Correction: the ML-estimated band gap of Na₀.₀₅Li₀.₉₅Bi₃Cl₂O₄ is 3.44 eV.

Yes — the room-temperature ML-estimated forbidden gap of tetragonal SbOCl₀.₂₅I₀.₇₅ (P4/nmm) is 2.22 eV.

Students should remember that CsF₅Pb₂ has an ML-estimated band gap of 6.14 eV.

At ambient conditions the ML-estimated bandgap of Ag₀.₉₅Pd₀.₀₅Se₃I is 2.13 eV.